Estimated by a model fitted to DFT

At the ML-r2SCAN+rVV10 level, orthorhombic TiSi(110) covered by cubic YZn(110) shows a work of separation of 2.69 J/m².

According to ML-r2SCAN+rVV10, tetragonal CdSiAs2(110) covered by cubic LuPd(100) (remark: this method failed a lab check: work of separation) has a work of separation of 2.56 J/m².

At the ML-r2SCAN+rVV10 level, rhombohedral KSmS2(10-14) covered by hexagonal Dy(0001) (remark: this method failed a lab check: work of separation) shows a work of separation of 1.24 J/m².

At the ML-r2SCAN+rVV10 level, Fm-3m Rb2Se(111) on I4/mmm Sr4As2O(001) shows a work of separation of 0.48 J/m².

At the ML-r2SCAN+rVV10 level, Fdd2 Au2O3(110) on Cmcm CaPtO3(001) shows a work of separation of 1.93 J/m².

According to ML-r2SCAN+rVV10, R-3 SbI3(10-11) on Fd-3m La2Sn2O7(100) has a work of separation of 0.64 J/m².

At the ML-r2SCAN+rVV10 level, cubic Ir(111) covered by orthorhombic Ti6Ge5(011) shows a work of separation of 4.82 J/m².

According to ML-r2SCAN+rVV10, Zr(0001) on W2C(111) (ζ-Fe2N structure) (remark: this method has passed no lab check, and failed one on pairs that react) has a work of separation of 4.35 J/m².

At the ML-r2SCAN+rVV10 level, cubic TaC(100) covered by orthorhombic Nb2B3(010) shows a work of separation of 5.13 J/m².

At the ML-r2SCAN+rVV10 level, trigonal Tm2O2S(0001) covered by cubic ScNi2(111) (remark: this method failed a lab check: work of separation) shows a work of separation of 2.32 J/m².

According to ML-r2SCAN+rVV10, rhombohedral YOF(0001) covered by orthorhombic GeSe(100) has a work of separation of 0.33 J/m².

According to ML-r2SCAN+rVV10, tetragonal BaMoO4(101) covered by tetragonal MgF2(101) has a work of separation of 0.65 J/m².